Estimates for ideal, clean interfaces

film of SrPd5(10-10) on CuInSe2(110) / ML-estimated r2SCAN+rVV10 (remark: this method failed a lab check: work of separation) / W_sep 1.9 J/m^2